Neither calculated nor measured, every value below is a machine-learned model's estimate of what the named method would find. Some random noise has been added.

The value we adopt for the surrogate r2SCAN interfacial segregation energy (energy at the preferred interface site, taking the semiconductor interior as zero) of S substituting for Ge where Y meets Ge(001) (remark: an idealized interface) is about -4.2 eV.
For an extra Li atom between lattice sites and the Au_i defect on neighbouring sites in ZrSiO4 (I41/amd), surrogate HSE06 gives the binding energy (separated minus paired, all defects neutral) as about 2.8 eV.
With exchange and correlation described by surrogate HSE06, the neutral binding energy (referenced to the two isolated neutral defects, positive if pairing is favoured) for F at an interstitial site and an extra Cr atom between lattice sites in adjacent positions in the bulk 2H-WS2 lattice is 2.1 eV.
The surrogate HSE06 result for the complex binding energy (sum of the two neutral formation energies minus that of the neutral pair) of the As vacancy paired with Sb substituting for As at nearest-neighbour distance in BAs is about 0.71 eV.
Here the defect binding energy (pair and separate parts all uncharged, positive means bound) for the 1NN complex of Re at a site normally held by Si with one Au atom in an interstitial position in SiGe (F-43m) is given by surrogate HSE06 as 1.4 eV.
Checked the surrogate r2SCAN segregation energy (energy change on moving the dopant from inside the semiconductor to its most stable interface site) for an interstitial Mn atom at the interface that Si(111) forms with TiNi2Ga (relaxed from COD 1522461) (remark: an idealized interface) and got -1.3 eV.
Evaluating the overall cluster binding energy (all species neutral, positive when more stable than the fully separated parts) for the BeTeV cluster in silicon with surrogate HSE06 gives about 4.3 eV.
The entry for the 1NN complex of an extra Sc atom between lattice sites with O at an interstitial site in silicon records the surrogate HSE06 binding energy (cost of moving the two defects far apart, all species neutral) as 1.1 eV.
Turning to Sc occupying one Si site with interstitial Ta as its nearest neighbour in SiGe (F-43m), the surrogate HSE06 binding energy (separated minus paired, all defects neutral) amounts to 2.0 eV.
Within surrogate r2SCAN+rVV10, the relaxed work of adhesion for Ir(111) on SrO(110) (rock salt structure) with 8.0e14 atoms/cm² of Mg between them (remark: this method failed a lab check: a work of adhesion's change between two substrates) comes to 1.7 J/m2.
Note on the GdSi2/Si(001) heterointerface hosting the In_Si substitutional defect (remark: an idealized interface): interface segregation energy (lowest-energy interface site minus semiconductor bulk site) with surrogate r2SCAN is -2.02 eV.
In surrogate HSE06, the pair binding strength (energy by which the neutral pair lies below its separate neutral constituents) associated with Cl at a site normally held by O immediately neighbouring an extra Ru atom between lattice sites in anatase TiO2 is -0.6 eV.
In the case of Ir(001) on rock salt-type VN(110) with Ti at a coverage of 0.85 ML where the two meet (remark: not checked against measurements), the work of separation (relaxed, with the impurity staying on whichever surface gives the lower energy) from surrogate r2SCAN is 4.4 J/m2.
